Output of a DFT surrogate for possibly hypothetical materials (not first-principles results):

[ML-DFT-r2SCAN] trigonal LiNi₈N₃O₆ [P3̄], neutral V_O defect, O-rich limit: formation energy = 2.7 eV
[ML-DFT-r2SCAN] BiThO3 [C2/m], neutral Bi vacancy, Bi-rich: formation energy = 0.3 eV
[ML-r²SCAN+rVV10] In2RuMoSe6 [R-3m], neutral Mo vacancy, Mo-rich: formation energy = 2.7 eV
[ML-DFT-r2SCAN] Ba4CaO5 [C2/m], neutral O vacancy, O-rich: formation energy = 5.9 eV
[ML-DFT-r2SCAN] triclinic IrSi₂₉N₄₀ [P1], neutral V_N defect, N-rich limit: formation energy = 2.1 eV
[ML-DFT-r2SCAN] V3Se4 [C2/m], neutral Se vacancy, Se-rich: formation energy = 3.4 eV
[ML-DFT-r2SCAN] hexagonal MnIn₂O₅ [P6₃/mcm], neutral V_O defect, O-rich limit: formation energy = 3.1 eV
[ML-r²SCAN+rVV10] cubic silver fluoride [Fm3̄m], neutral V_Ag defect, Ag-rich limit: formation energy = 0.8 eV